Compound  Symmetry  Functional  Result
B6C5Ni21Ta4Zr4  #5  ML-r2SCAN  atomic volume 10.7 Å^3/atom
AcFeO6RuSr  #14  ML-r2SCAN+U  largest atomic magnetic moment 3.9 μB